{"formula": "TiNb3V8B8C4", "sg": "Cmmm", "xc": "ML-r2SCAN", "bulk modulus B [GPa]": 285}